a-Nb2Si2O9 on tungsten diselenide monolayer by ML-r2SCAN with hybrid band edges (remark: a learned potential made the glass; this method failed a lab check) → conduction band discontinuity ΔEc (positive if higher in the insulator) -0.03 eV
a-B0.6Hf0.4O1.46N0.16 on 4H-SiC by ML-r2SCAN with hybrid band edges (remark: a learned potential made the glass; this method failed a lab check) → conduction band discontinuity ΔEc (positive if higher in the insulator) 1.63 eV
a-MgO0.86N0.1 on SiGe by ML-r2SCAN with hybrid band edges (remark: a learned potential made the glass; this method failed a lab check) → conduction band discontinuity ΔEc (positive if higher in the insulator) 1.23 eV
a-Ta0.8Y0.2O2.3 on molybdenum disulfide monolayer by ML-r2SCAN with hybrid band edges (remark: a learned potential made the glass; this method failed a lab check) → conduction band discontinuity ΔEc (positive if higher in the insulator) 1.45 eV
a-Ga0.8Ti0.2O1.6 on gallium nitride by ML-r2SCAN with hybrid band edges (remark: a learned potential made the glass; this method failed a lab check) → conduction band discontinuity ΔEc (positive if higher in the insulator) 0.94 eV
a-B2O3 on indium phosphide by ML-r2SCAN with hybrid band edges (remark: a learned potential made the glass; this method failed a lab check) → conduction band discontinuity ΔEc (positive if higher in the insulator) 5.00 eV
amorphous Be2Tm2O5 on InP by ML-r2SCAN with hybrid band edges (remark: a learned potential made the glass; this method failed a lab check; 4f levels left out) → conduction band discontinuity ΔEc (positive if higher in the insulator) 2.98 eV
a-Si0.9Au0.1O1.95 on 4H-SiC by ML-r2SCAN with hybrid band edges (remark: a learned potential made the glass; this method failed a lab check) → conduction band discontinuity ΔEc (positive if higher in the insulator) 2.29 eV
a-Hg0.9Al0.1O1.05 on gallium nitride by ML-r2SCAN with hybrid band edges (remark: a learned potential made the glass; this method failed a lab check) → conduction band discontinuity ΔEc (positive if higher in the insulator) -0.62 eV
a-ErYO3 on SiGe3 by ML-r2SCAN with hybrid band edges (remark: a learned potential made the glass; this method failed a lab check; 4f levels left out) → conduction band discontinuity ΔEc (positive if higher in the insulator) 2.24 eV
a-MgCO3 on gallium nitride by ML-r2SCAN with hybrid band edges (remark: a learned potential made the glass; this method failed a lab check) → conduction band discontinuity ΔEc (positive if higher in the insulator) 3.15 eV
a-Ta0.7Hf0.3O2.35 on molybdenum diselenide monolayer by ML-r2SCAN with hybrid band edges (remark: a learned potential made the glass; this method failed a lab check) → conduction band discontinuity ΔEc (positive if higher in the insulator) 0.93 eV
a-Si2Sc2O7 on 4H-SiC by ML-r2SCAN with hybrid band edges (remark: a learned potential made the glass; this method failed a lab check) → conduction band discontinuity ΔEc (positive if higher in the insulator) 1.79 eV
amorphous Si0.8In0.2O1.9 on Si by ML-r2SCAN with hybrid band edges (remark: a learned potential made the glass; this method failed a lab check) → conduction band discontinuity ΔEc (positive if higher in the insulator) 1.29 eV
a-Mg0.8Ca0.2O on tungsten diselenide monolayer by ML-r2SCAN with hybrid band edges (remark: a learned potential made the glass; this method failed a lab check) → conduction band discontinuity ΔEc (positive if higher in the insulator) 2.46 eV
amorphous Si0.9Dy0.1O1.9 on monolayer MoS2 by ML-r2SCAN with hybrid band edges (remark: a learned potential made the glass; this method failed a lab check; 4f levels left out) → conduction band discontinuity ΔEc (positive if higher in the insulator) 2.96 eV
amorphous SiZnO3 on GaN by ML-r2SCAN with hybrid band edges (remark: a learned potential made the glass; this method failed a lab check) → conduction band discontinuity ΔEc (positive if higher in the insulator) 1.89 eV
a-DyNbO4 on 4H-SiC by ML-r2SCAN with hybrid band edges (remark: a learned potential made the glass; this method failed a lab check; 4f levels left out) → conduction band discontinuity ΔEc (positive if higher in the insulator) -0.24 eV
a-Ti0.6La0.4O1.1N0.47 on 4H-SiC by ML-r2SCAN with hybrid band edges (remark: a learned potential made the glass; this method failed a lab check) → conduction band discontinuity ΔEc (positive if higher in the insulator) -0.46 eV
a-Ge3N4 on 4H-SiC by ML-r2SCAN with hybrid band edges (remark: a learned potential made the glass; this method failed a lab check) → conduction band discontinuity ΔEc (positive if higher in the insulator) -0.35 eV
a-Ca0.6Hf0.4O1.4 on gallium nitride by ML-r2SCAN with hybrid band edges (remark: a learned potential made the glass; this method failed a lab check) → conduction band discontinuity ΔEc (positive if higher in the insulator) 1.63 eV
amorphous Ga0.8Sn0.2O1.6 on Si by ML-r2SCAN with hybrid band edges (remark: a learned potential made the glass; this method failed a lab check) → conduction band discontinuity ΔEc (positive if higher in the insulator) -0.90 eV
a-Sc0.7Hf0.3O1.65 on gallium nitride by ML-r2SCAN with hybrid band edges (remark: a learned potential made the glass; this method failed a lab check) → conduction band discontinuity ΔEc (positive if higher in the insulator) 1.76 eV
a-Ga0.7Ta0.3O1.8 on 4H-SiC by ML-r2SCAN with hybrid band edges (remark: a learned potential made the glass; this method failed a lab check) → conduction band discontinuity ΔEc (positive if higher in the insulator) 0.05 eV